Output of a DFT surrogate for materials that may not exist (not simulated directly):

formula  symmetry  system  method  remark  result
CaH₂ (calcium hydride)  #62  La substitutional on Ca, growth conditions most conducive to defect formation  ML-r²SCAN with HSE06 band edges  further charges may be stable  formation energy with Fermi level in mid gap -0.49 eV
alpha-HoSF  -  vanadium substitutional on Ho, growth conditions most conducive to defect formation  ML-r²SCAN with HSE06 band edges  further charges may be stable  formation energy with Fermi level in mid gap 1.60 eV
PtPbBr₆  #15  Bi substitutional on Pt  an ML model of the study of a defect (r²SCAN+rVV10, against HSE06's band edges)  further charges may be stable  defect's formation energy in mid-gap, under the growth that favours it 1.00 eV
ScSbTe₃  #62  O substitutional on Sb, growth conditions most conducive to defect formation  ML-r²SCAN+rVV10 with HSE06 band edges  further charges may be stable  formation energy with Fermi level in mid gap 1.80 eV
Hf₂TeS₆  #12  P substitutional on S, growth conditions most conducive to defect formation  ML-r²SCAN+rVV10 with HSE06 band edges  further charges may be stable  formation energy with Fermi level in mid gap 1.57 eV
CaPoO3  Pna21  Nb on Po's site, in the growth that favours it most  ML-r²SCAN with HSE06 band edges  further charges may be stable  formation energy with Fermi level in mid gap 1.50 eV
WIn₆O₁₂  #148  N substitutional on O, growth conditions most conducive to defect formation  ML-r²SCAN with HSE06 band edges  further charges may be stable  formation energy with Fermi level in mid gap 2.71 eV
MgBaAsF  #129  La substitutional on Ba, growth conditions most conducive to defect formation  ML-r²SCAN with HSE06 band edges  further charges may be stable  formation energy with Fermi level in mid gap -0.23 eV
SiS₂ (silicon disulfide)  #122  Al substitutional on Si  an ML model of the study of a defect (r²SCAN, against HSE06's band edges)  further charges may be stable  defect's formation energy in mid-gap, under the growth that favours it 0.00 eV
AgRbSeO₄  #173  Rb on the Ag site, growth conditions most conducive to defect formation  ML-r²SCAN with HSE06 band edges  further charges may be stable  formation energy with Fermi level in mid gap 0.55 eV
BiIrSe  P213  N on Se's site, in the growth that favours it most  ML-r²SCAN with HSE06 band edges  further charges may be stable  formation energy with Fermi level in mid gap 4.12 eV
scheelite lanthanum niobate  -  S at an interstitial site, growth conditions most conducive to defect formation  ML-r²SCAN with HSE06 band edges  further charges may be stable  formation energy with Fermi level in mid gap 3.13 eV
Zn₄MnTe₅  #156  La substitutional on Zn, growth conditions most conducive to defect formation  ML-r²SCAN with HSE06 band edges  further charges may be stable  formation energy with Fermi level in mid gap 1.83 eV
TaLi₂SbO₆  #146  Fe substitutional on Ta  an ML model of the study of a defect (r²SCAN, against HSE06's band edges, with one trapped carrier's self-interaction removed)  further charges may be stable  defect's formation energy in mid-gap, under the growth that favours it 1.21 eV
BaLiScSe3  P21/m  Sc on Ba's site, in the growth that favours it most  ML-r²SCAN+rVV10 with HSE06 band edges  further charges may be stable  formation energy with Fermi level in mid gap 0.63 eV
ordered CuTe₀.₅S₁.₅  #9  interstitial Cu, growth conditions most conducive to defect formation  ML-r²SCAN with HSE06 band edges  further charges may be stable  formation energy with Fermi level in mid gap 1.03 eV
In₂Te₅ (diindium pentatelluride)  #9  H at an interstitial site  an ML model of the study of a defect (r²SCAN+rVV10, against HSE06's band edges)  further charges may be stable  defect's formation energy in mid-gap, under the growth that favours it 1.36 eV
MgTi₂O₅ (magnesium dititanate)  #63  La substitutional on Mg, growth conditions most conducive to defect formation  ML-r²SCAN with HSE06 band edges  further charges may be stable  formation energy with Fermi level in mid gap 0.45 eV
Rb₂C₂ (rubidium acetylide)  #62  Ru at an interstitial site  an ML model of the study of a defect (r²SCAN, against HSE06's band edges)  further charges may be stable  defect's formation energy in mid-gap, under the growth that favours it 3.40 eV
Ca3Se2S  Cc  Se on Ca's site, in the growth that favours it most  ML-r²SCAN+rVV10 with HSE06 band edges  further charges may be stable  formation energy with Fermi level in mid gap 1.84 eV
Si  Fd-3m  Pt on Si's site, in the growth that favours it most  ML-r²SCAN with HSE06 band edges  further charges may be stable  formation energy with Fermi level in mid gap 1.57 eV
ordered Mg₀.₂₅Cd₀.₇₅I₂  #186  In substitutional on Cd  an ML model of the study of a defect (r²SCAN+rVV10, against HSE06's band edges, with one trapped carrier's self-interaction removed)  further charges may be stable  defect's formation energy in mid-gap, under the growth that favours it 0.36 eV
Sn₂CdMgAs₄  #82  Si substitutional on As  an ML model of the study of a defect (r²SCAN+rVV10, against HSE06's band edges)  further charges may be stable  defect's formation energy in mid-gap, under the growth that favours it 1.75 eV
BaHfSi3O9  P-6c2  Cr on Hf's site, in the growth that favours it most  ML-r²SCAN with HSE06 band edges  further charges may be stable  formation energy with Fermi level in mid gap 0.62 eV
Sr₂BaO₃  #164  interstitial Sr, growth conditions most conducive to defect formation  ML-r²SCAN with HSE06 band edges  further charges may be stable  formation energy with Fermi level in mid gap 1.99 eV
Ca3GeO  Pnma  Mg on Ca's site  an ML model of the study of a defect (r²SCAN, against HSE06's band edges)  further charges may be stable  defect's formation energy in mid-gap, under the growth that favours it 0.44 eV
Cd₅BaP₄  #164  interstitial Cd, growth conditions most conducive to defect formation  ML-r²SCAN with HSE06 band edges  further charges may be stable  formation energy with Fermi level in mid gap 1.22 eV
Sc₂GaN₃  #9  interstitial Sc, growth conditions most conducive to defect formation  ML-r²SCAN with HSE06 band edges  further charges may be stable  formation energy with Fermi level in mid gap 4.19 eV
CdZn2O3  Fdd2  Zn vacancy, in the growth that favours it most  ML-r²SCAN with HSE06 band edges  further charges may be stable  formation energy with Fermi level in mid gap 4.32 eV
Cs2Ni3S4  P63/mmc  Ba on Cs's site, in the growth that favours it most  ML-r²SCAN+rVV10 with HSE06 band edges  further charges may be stable  formation energy with Fermi level in mid gap 1.19 eV
Sc₂Hf₆YN₁₁  #157  N-site vacancy, growth conditions most conducive to defect formation  ML-r²SCAN with HSE06 band edges  further charges may be stable  formation energy with Fermi level in mid gap -0.34 eV
Ga3LuO6  R-3  F on O's site, in the growth that favours it most  ML-r²SCAN with HSE06 band edges  further charges may be stable  formation energy with Fermi level in mid gap -0.59 eV